Rough figures, taken from calculations and perturbed at random

crystal  space group  case  method  remark  result
β-Ga2O3  -  Ga at an interstitial site and S occupying one O site on neighbouring sites  approximate HSE06  -  binding energy for E_F pinned at the conduction band's bottom 0.11 eV
zinc-blende InP  F-43m  Sn on In's site next to a vacancy of P  approximate HSE06  -  binding energy with the Fermi level at the conduction band's bottom 0.55 eV
silicon  -  Au substituting for Si immediately neighbouring one Mn atom in an interstitial position  approximate HSE06  -  Fermi-level-dependent binding energy at the valence band's top 0.47 eV
zinc-blende AlAs  F-43m  1NN complex of the Si_Al substitutional defect with Be substituting for Al  approximate HSE06  -  neutral-state association energy 2.64 eV
zinc-blende GaP  -  complex of O in place of one P atom and a missing P atom  approximate HSE06  O_P–v_P(-2) can rearrange into a lower defect; O_P–v_P can rearrange into a lower defect; v_P can rearrange into a lower defect  energy lowering upon pairing, O_P(-1) + v_P(-1) → O_P–v_P(-2) 0.22 eV
wurtzite ZnO  -  vacant Zn site next to the V_Zn defect  approximate HSE06  v_Zn–v_Zn(-4) may not be converged  binding energy with the Fermi level at the conduction band's bottom -1.18 eV
α-quartz SiO2  -  single Mg atom replacing Si directly beside B occupying one Si site  approximate HSE06  the host may rearrange around Mg_Si(0)  energy gain upon B_Si(-1) + Mg_Si(0) → B_Si–Mg_Si(-1) 1.69 eV
rhombohedral LaAlO3  R-3c  nearest-neighbor pair of a H interstitial and Mg replacing an Al atom  approximate HSE06  -  complex binding energy with E_F at the conduction band's bottom -0.08 eV
4H-SiC  P63mc  Sc-on-Si substitution in the first coordination shell of one B atom in place of a host Si atom  approximate HSE06  -  neutral-state association energy 0.79 eV
m-HfO2  -  C at a site normally held by O adjacent to an extra Cu atom between lattice sites  approximate HSE06  a level of C_O–Cu_i may be missing  association energy for C_O(-1) + Cu_i(+1) → C_O–Cu_i(0) 1.44 eV
bixbyite In2O3  Ia-3  Zn atom occupying an In site beside Si at an In site  approximate HSE06  -  equilibrium binding energy at mid-gap 0.34 eV
wurtzite GaN  -  one S atom in place of a host N atom paired with one Be atom in place of a host Ga atom at nearest-neighbour distance  approximate HSE06  -  binding energy of the neutral pair 3.83 eV
rutile TiO2  P42/mnm  Ga substituting for Ti paired with Mg replacing a Ti atom  approximate HSE06  sensitive to the host's soft mode  complex binding energy, Ga_Ti(-1) + Mg_Ti(-2) → Ga_Ti–Mg_Ti(-3) 0.59 eV
monoclinic ZrO2  P21/c  silicon atom occupying a zirconium site next to interstitial fluorine  approximate HSE06  Si_Zr–F_i can rearrange into a lower defect; the host may rearrange around Si_Zr–F_i(+2); F_i(+1) can rearrange into a lower defect; F_i can rearrange into a lower defect  binding energy associated with Si_Zr(+1) + F_i(+1) → Si_Zr–F_i(+2) 0.52 eV
germanium  -  complex of an extra O atom between lattice sites and a vacancy on the Ge sublattice at nearest-neighbour separation  approximate HSE06  -  reaction energy gain for v_Ge(0) + O_i(0) → v_Ge–O_i(0) 1.65 eV
hafnon (HfSiO4)  -  N substituting for O and Al on the Si sublattice on neighbouring sites  approximate HSE06  -  pair binding energy (Al_Si(-1) + N_O(-1) → Al_Si–N_O(-2)) -0.93 eV
zinc-blende GaAs  F-43m  nearest-neighbor pair of an O_As substitution and Mg on the Ga site  approximate HSE06  -  stabilization energy of the pair in Mg_Ga(-1) + O_As(0) → Mg_Ga–O_As(-1) 1.29 eV
Hf0.5Zr0.5O2 in hafnia's polar orthorhombic form, with Hf and Zr in alternate (001) planes  -  single Ta atom replacing Hf adjacent to substitutional Al on the Hf site  approximate HSE06  -  binding energy of the complex formed via Al_Hf(-1) + Ta_Hf(+1) → Al_Hf–Ta_Hf(0) 0.18 eV
cubic Y2O3  Ia-3  complex of the O vacancy and a vacant O site  approximate HSE06  -  binding energy of the pair in charge state +3 -0.6 eV
α-Al2O3  -  Y on Al's site next to Zn on Al's site  approximate HSE06  -  binding energy (positive if they attract) (Fermi level at the conduction band's bottom) -0.34 eV
rock-salt MgO  -  Ti_Mg-V_O pair  approximate HSE06  -  defect-pair binding energy for Ti_Mg(+1) + v_O(0) → Ti_Mg–v_O(+1) 0.14 eV
InGaZnO4  P2/m  substitutional Al on the Zn site with a vacancy on the Ga sublattice as its nearest neighbour, an ordered alloy  approximate HSE06  Al_Zn–v_Ga(-2) can rearrange into a lower defect; Al_Zn–v_Ga can rearrange into a lower defect; v_Ga can rearrange into a lower defect  binding energy when E_F lies at the conduction band's bottom 1.24 eV
molybdenite (MoS2)  P63/mmc  first-neighbour pair formed by Cl at a site normally held by S and Ti on the Mo sublattice  approximate HSE06  -  binding energy (positive if they attract) (between neutral defects) 2.24 eV
2H-WSe2  P63/mmc  Nb_W substitutional defect as a nearest neighbour of a vacancy left by a missing W atom  approximate HSE06  -  binding energy of the neutral pair 0.47 eV